Estimated by a model fitted to DFT

Within ML-estimated HSE06, substitutional Be next to Li at an interstitial site (Be$_{C}$–Li$_{i}$) in cubic C (Fd$\bar{3}$m) is found to have a binding energy ((Be$_{C}$-Li$_{i}$)$^{0}$ formed from Be$_{C}^{-1}$ + Li$_{i}^{+1}$, energy released on pairing) of 2.87 eV. Within surrogate HSE06, O-site As next to Zn-site Li (As$_{O}$–Li$_{Zn}$) in wurtzite ZnO (P6$_{3}$mc) is found to have a binding energy ((As$_{O}$-Li$_{Zn}$)$^{+2}$ formed from As$_{O}^{+3}$ + Li$_{Zn}^{-1}$, energy released on pairing) of 2.78 eV. F on N's site next to Sb on Ga's site in wurtzite GaN (P63mc) was studied in ML-HSE06, where its binding energy ((F$_{N}$-Sb$_{Ga}$)$^{+4}$ formed from F$_{N}^{+2}$ + Sb$_{Ga}^{+2}$, energy released on pairing) equals -2.12 eV. Al on Ga's site next to interstitial F in zinc-blende GaAs (F-43m) was studied in estimated HSE06, where its binding energy (E$_{F}$ = E$_{v}$ + E$_{g}$/2, energy released on pairing) equals 0.23 eV. Within surrogate HSE06, Si-site Nb next to Si-site Zr (Nb$_{Si}$–Zr$_{Si}$) in alpha-quartz SiO$_{2}$ (P3$_{2}$21) is found to have a binding energy (p-type limit, E$_{F}$ = E$_{v}$, energy released on pairing) of 0.13 eV. Within ML-estimated HSE06, In-site Be next to In-site Ni (Be$_{In}$–Ni$_{In}$) in zinc-blende InP is found to have a binding energy ((Be$_{In}$-Ni$_{In}$)$^{-2}$ formed from Be$_{In}^{-1}$ + Ni$_{In}^{-1}$, energy released on pairing) of -0.29 eV. Within surrogate HSE06, Au on Si's site next to Sc on Si's site in diamond cubic Si (Fd-3m) is found to have a binding energy ((Au$_{Si}$-Sc$_{Si}$)$^{-2}$ formed from Au$_{Si}^{-1}$ + Sc$_{Si}^{-1}$, energy released on pairing) of 0.74 eV. Si on Sn's site next to Ta on Sn's site in rutile SnO2 (P42/mnm) was studied in ML-estimated HSE06, where its binding energy (neutral defects, energy released on pairing) equals 0.21 eV. O-site Se next to Cu at an interstitial site (Se$_{O}$–Cu$_{i}$) in bixbyite In$_{2}$O$_{3}$ was studied in ML-estimated HSE06, where its binding energy ((Se$_{O}$-Cu$_{i}$)$^{+4}$ formed from Se$_{O}^{+2}$ + Cu$_{i}^{+2}$, energy released on pairing) equals -0.96 eV. Ga-site B next to the Ga vacancy (B$_{Ga}$–V$_{Ga}$) in monoclinic Ga$_{2}$O$_{3}$ was studied in estimated HSE06, where its binding energy ((B$_{Ga}$-V$_{Ga}$)$^{+1}$ formed from B$_{Ga}^{0}$ + V$_{Ga}^{+1}$, energy released on pairing) equals 0.17 eV. Ga on F's site next to Na on Ca's site in CaF2 (Fm-3m) was studied in estimated HSE06, where its binding energy ((Ga$_{F}$-Na$_{Ca}$)$^{+3}$ formed from Ga$_{F}^{+4}$ + Na$_{Ca}^{-1}$, energy released on pairing) equals 2.69 eV. Within ML-predicted HSE06, C-site As next to the Si vacancy (As$_{C}$–V$_{Si}$) in 4H-SiC is found to have a binding energy (neutral defects, energy released on pairing) of 4.85 eV.